Formula & Symmetry & System & Theory & Remark & Result \\
\hline
CuGa₃As₂Se₂ & P-4m2 & Mg_Ga & ML-r²SCAN with HSE06 band edges & further charges may be stable & transition level above valence band (0/-1) 0.04 eV \\
BaPtH₄ & Pc & - & ML-r2SCAN meta-GGA & - & static dielectric constant 11.5 \\
Sr₂Ca₃Co₁₄Ni₃ & C2/m & - & ML-r2SCAN meta-GGA & - & shear modulus 35.2 GPa \\
TaSbF10 & P-1 & (001) surface, from the bulk band edges & ML-r²SCAN+rVV10 & - & ionization potential 11.03 eV \\
MoAlB (20-1) surface & C2 & - & an ML model of the study of adsorption in HSE06 (starting from r²SCAN's structures) & - & adsorption energy of H by HSE06 -0.71 eV \\
Cs₂Si(NH₂)₆ & P-3 & - & ML-r²SCAN and r²SCAN+rVV10 & - & static dielectric constant 6.09 \\
Ba₃V₂O₈ (100) surface & Cmce & - & ML-r2SCAN meta-GGA & - & adsorption energy of H by r2SCAN 0.32 eV \\
ZrTa3Ni4Mo12P12 & Pnma & (001) surface & ML-r2SCAN meta-GGA & - & surface energy 2.01 J/m2 \\
Nb₇CrCu₄AsO₂₅ & P1 & - & ML-HSE06 hybrid DFT & - & electronic permittivity 5.84 \\
BaLaInTiO₆ & R3 & - & ML-r2SCAN meta-GGA & - & formation energy -3.07 eV/atom \\
a-SiAsTeSe (atomic ratio Si:As:Te:Se = 15:43:27:15) & - & - & ML-HSE06 hybrid DFT & a learned potential made the glass & predicted gap without tail states 1.76 eV \\
CaLaBiO & P4/nmm & - & ML-r²SCAN+rVV10 & - & predicted band gap 0.12 eV \\
LaAl₇N₈ & Cm & Mg_La, optimal growth conditions for forming the defect & ML-r²SCAN with HSE06 band edges & further charges may be stable & formation energy with Fermi level in mid gap -0.96 eV \\
crystalline Zr₃WN₄–amorphous Al₂O₃ interface, interfacial oxygen 2 nm⁻² & - & - & ML-r2SCAN meta-GGA & a learned potential made the glass; this method failed a lab check & effective work function 3.82 eV \\
interface of CaHfO₃ with SrSnO₃, pseudomorphic on SrTiO₃(001) & - & - & an ML model of a dielectric-dependent hybrid with spin–orbit coupling & this method failed a lab check & electron barrier from the first layer into the second -2.47 eV \\
Zr₈Fe₃Pt₄N₃ (001) surface & P2₁/c & - & ML-BEEF-vdW, on RPBE's structures & - & adsorption energy of CO by BEEF-vdW -1.56 eV \\